Ag₂ZnSiO₄(010) on top of Ca₂Al₂O₅(010) by ML-r²SCAN+rVV10 (remark: this method failed a lab check) → separation work 1.91 J/m2
SnS₂(0001) on top of Au(100) by ML-r²SCAN+rVV10 (remark: this method failed a lab check) → separation work 0.88 J/m2
Zn₃P₂(101) on top of Si(111) by ML-r²SCAN+rVV10 (remark: this method failed a lab check) → separation work 1.89 J/m2
HfH₂(112) on top of Sb₂Te₂Se(0001) by ML-r²SCAN+rVV10 (remark: this method failed a lab check) → separation work 1.17 J/m2
Pr₂O₂S(0001) on top of InGaP₂(100) [zincblende (110)] by ML-r²SCAN+rVV10 (remark: this method failed a lab check) → separation work 0.78 J/m2
hexagonal MoTe₂(0001) on top of ZnSnP₂(110) by ML-r²SCAN+rVV10 (remark: this method failed a lab check) → separation work 0.30 J/m2
Mg₂Sn(111) on top of trigonal SiO₂(01-11), coincidence cell 3 by ML-r²SCAN+rVV10 (remark: this method failed a lab check) → separation work 1.46 J/m2
TaRu(110) on top of GeSe(100) by ML-r²SCAN+rVV10 (remark: this method failed a lab check) → separation work 2.34 J/m2
Fd-3m Si(100) on Pnma TcP3(100) by ML-r²SCAN+rVV10 (remark: this method failed a lab check) → separation work 2.21 J/m2
Pnma MoGe2(001) on P4/nmm WO3(001) by ML-r²SCAN+rVV10 (remark: this method failed a lab check) → separation work 1.37 J/m2
LaRhO₃(110) on top of YbIn(100) by ML-r²SCAN+rVV10 (remark: this method failed a lab check) → separation work 4.37 J/m2
MgIn₂S₄(100) on top of rhombohedral MoS₂(0001) by ML-r²SCAN+rVV10 (remark: this method failed a lab check) → separation work 0.17 J/m2
I4/mmm MoSi2(001) on P-31m Ta2N(0001) by ML-r²SCAN+rVV10 (remark: this method failed a lab check) → separation work 5.21 J/m2
InGaP₂(100) [zincblende (110)] on top of CuInSe₂(101), coincidence cell 2 by ML-r²SCAN+rVV10 (remark: this method failed a lab check) → separation work 0.83 J/m2
cubic GeTe(110) on top of SnSe(100) (Pnma) by ML-r²SCAN+rVV10 (remark: this method failed a lab check) → separation work 0.40 J/m2
P63/mcm Ti5Si3(10-10) on P-3m1 Ta2C(0001), fit 3 by ML-r²SCAN+rVV10 (remark: this method failed a lab check) → separation work 5.03 J/m2
ThOSe(001) on top of MnO₂(100) by ML-r²SCAN+rVV10 (remark: this method failed a lab check) → separation work 0.73 J/m2
YSb(100) on top of Zr₃N₄(100) by ML-r²SCAN+rVV10 (remark: this method failed a lab check) → separation work 1.21 J/m2
VNi₃(001) on top of Pd₇Se₂(001) by ML-r²SCAN+rVV10 (remark: this method failed a lab check) → separation work 3.96 J/m2
BaTe(100) on top of CuBSe₂(101), coincidence cell 2 by ML-r²SCAN+rVV10 (remark: this method failed a lab check) → separation work 0.64 J/m2
C2/m Ni3Sn4(001) on Pmn21 Ag3AsS4(010) by ML-r²SCAN+rVV10 (remark: this method failed a lab check) → separation work 1.14 J/m2
BaWO₄(001) on top of CaAgP(10-10) by ML-r²SCAN+rVV10 (remark: this method failed a lab check) → separation work 0.94 J/m2
cubic ZnS(110) on top of CaH₂(001) by ML-r²SCAN+rVV10 (remark: this method failed a lab check) → separation work 1.11 J/m2
AlTi₄N₃(0001) on top of CoSi₂(111), coincidence cell 2 by ML-r²SCAN+rVV10 (remark: this method failed a lab check) → separation work 4.61 J/m2
AlB₂(10-11) on top of P(010) by ML-r²SCAN+rVV10 (remark: this method failed a lab check) → separation work 0.64 J/m2
Fd-3m LaNi2(111) on Pm-3m YPt3(111) by ML-r²SCAN+rVV10 (remark: this method failed a lab check) → separation work 3.08 J/m2
Hf₂Si(001) on top of AgGaS₂(101) by ML-r²SCAN+rVV10 (remark: this method failed a lab check) → separation work 2.92 J/m2
Ni₂Si(100) on top of CaTi₂O₄(001) by ML-r²SCAN+rVV10 (remark: this method failed a lab check) → separation work 2.47 J/m2
P63/mmc NiSb(10-10) on F-43m CdSe(110) by ML-r²SCAN+rVV10 (remark: this method failed a lab check) → separation work 0.55 J/m2
TiGa₃(001) on top of SrO(100) by ML-r²SCAN+rVV10 (remark: this method failed a lab check) → separation work 0.95 J/m2
CoPt(100) on top of GaP(110) by ML-r²SCAN+rVV10 (remark: this method failed a lab check) → separation work 2.83 J/m2
FeB(210) on top of LiNbO₂(0001) by ML-r²SCAN+rVV10 (remark: this method failed a lab check) → separation work 1.06 J/m2